# ML estimates for materials that may not exist (not calculations)

We ran ML-r2SCAN+rVV10 with HSE06 band edges on the Au(100)/BaCl2(100) interface (remark: this method failed a lab check) and found that its electron barrier is 2.86 eV.
When the NiMnSb(100)/NaRhO2(10-14) interface is calculated with ML-r2SCAN+rVV10 with HSE06 band edges (remark: this method failed a lab check), the electron barrier is 1.72 eV.
We ran ML-r2SCAN+rVV10 with HSE06 band edges on the WP2(010)/AcCl3(10-10) interface (remark: this method failed a lab check) and found that its electron barrier is 2.76 eV.
When the Sn(110)/AlAs(100) interface is calculated with ML-r2SCAN+rVV10 with HSE06 band edges (remark: this method failed a lab check), the electron barrier is 1.00 eV.
When the CoPt(001)/Si(100) interface is calculated with ML-r2SCAN+rVV10 with HSE06 band edges (remark: this method failed a lab check), the electron barrier is 0.62 eV.
We ran ML-r2SCAN+rVV10 with HSE06 band edges on the Ti(0001)/Lu2O3(100) interface (remark: this method failed a lab check) and found that its electron barrier is 1.30 eV.
We ran ML-r2SCAN+rVV10 with HSE06 band edges on the Mo2C(101)/BeTe(110) interface (remark: this method failed a lab check) and found that its electron barrier is 1.41 eV.
When the Zr2InN(0001)/Gd2O3(110) interface is calculated with ML-r2SCAN+rVV10 with HSE06 band edges (remark: this method failed a lab check; 4f levels left out), the electron barrier is 1.05 eV.
We ran ML-r2SCAN+rVV10 with HSE06 band edges on the Pd(111)/ScNbO4(010) interface (remark: this method failed a lab check) and found that its electron barrier is 1.75 eV.
When the Ag(111)/PbSe(110) interface is calculated with ML-r2SCAN+rVV10 with HSE06 band edges (remark: this method failed a lab check), the electron barrier is -0.27 eV.
We ran ML-r2SCAN+rVV10 with HSE06 band edges on R-3m As(0001) on R-3m LiRhO2(0001) (remark: this method failed a lab check) and found that its electron barrier is 2.16 eV.
When Pm-3m YZn(100) on P-6m2 InSe(0001) is calculated with ML-r2SCAN+rVV10 with HSE06 band edges (remark: this method failed a lab check), the electron barrier is 0.70 eV.
When the Y3Ge4(001)/Ca4As2O(001) interface is calculated with ML-r2SCAN+rVV10 with HSE06 band edges (remark: this method failed a lab check), the electron barrier is 0.66 eV.
We ran ML-r2SCAN+rVV10 with HSE06 band edges on the TiN(100)/hexagonal MoS2(0001) interface (remark: this method failed a lab check) and found that its electron barrier is 0.30 eV.
When the Zr3Ge(100)/AgScO2(01-12) interface, lattice match 2 is calculated with ML-r2SCAN+rVV10 with HSE06 band edges (remark: this method failed a lab check), the electron barrier is 0.87 eV.
When the NiSb(10-11)/SrTiO3(100) interface is calculated with ML-r2SCAN+rVV10 with HSE06 band edges (remark: this method failed a lab check), the electron barrier is 0.45 eV.
We ran ML-r2SCAN+rVV10 with HSE06 band edges on the TaN(10-10) [P-6m2]/Ca2AsI(10-14) interface (remark: this method failed a lab check) and found that its electron barrier is 1.76 eV.
When the NiSi(001)/SrNb2O6(010) interface is calculated with ML-r2SCAN+rVV10 with HSE06 band edges (remark: this method failed a lab check), the electron barrier is 0.31 eV.
We ran ML-r2SCAN+rVV10 with HSE06 band edges on the Sr(0001)/YNiSb(110) interface (remark: this method failed a lab check) and found that its electron barrier is 0.24 eV.
When the LaMg3(110)/PtP2(100) interface is calculated with ML-r2SCAN+rVV10 with HSE06 band edges (remark: this method failed a lab check), the electron barrier is 0.97 eV.
When the Rh2P(110)/ZrS3(001) interface is calculated with ML-r2SCAN+rVV10 with HSE06 band edges (remark: this method failed a lab check), the electron barrier is 0.29 eV.
When the Nb5Si3(101)/Cu2HgSiS4(010) interface is calculated with ML-r2SCAN+rVV10 with HSE06 band edges (remark: this method failed a lab check), the electron barrier is 0.72 eV.
We ran ML-r2SCAN+rVV10 with HSE06 band edges on the Pd3B(001)/GaAs(110) interface (remark: this method failed a lab check) and found that its electron barrier is 0.79 eV.
We ran ML-r2SCAN+rVV10 with HSE06 band edges on the ThRh3(100)/SnO2(110) interface (remark: this method failed a lab check) and found that its electron barrier is -0.29 eV.
We ran ML-r2SCAN+rVV10 with HSE06 band edges on R-3m Ti5Al2C3(0001) on P-3m1 MgI2(0001) (remark: this method failed a lab check) and found that its electron barrier is 0.72 eV.
When Fm-3m NbC(100) on Pnma ScAlO3(100) is calculated with ML-r2SCAN+rVV10 with HSE06 band edges (remark: this method failed a lab check), the electron barrier is 2.33 eV.
We ran ML-r2SCAN+rVV10 with HSE06 band edges on the Re(0001)/PbZrO3(011) interface (remark: this method failed a lab check) and found that its electron barrier is 1.27 eV.
We ran ML-r2SCAN+rVV10 with HSE06 band edges on the TaTe2(20-1)/TiS3(001) interface (remark: this method failed a lab check) and found that its electron barrier is 0.36 eV.
When P63/mmc Be(0001) on P21/c Bi2O3(010) is calculated with ML-r2SCAN+rVV10 with HSE06 band edges (remark: this method failed a lab check), the electron barrier is 1.10 eV.
We ran ML-r2SCAN+rVV10 with HSE06 band edges on the Ir(100)/Bi2Se3(0001) interface (remark: this method failed a lab check) and found that its electron barrier is -0.58 eV.
We ran ML-r2SCAN+rVV10 with HSE06 band edges on the LaCu2(10-11)/La2SiO5(100) interface (remark: this method failed a lab check) and found that its electron barrier is 1.65 eV.
When Pm-3m FeCo(110) on R-3m Bi2GeTe4(0001) is calculated with ML-r2SCAN+rVV10 with HSE06 band edges (remark: this method failed a lab check), the electron barrier is -0.42 eV.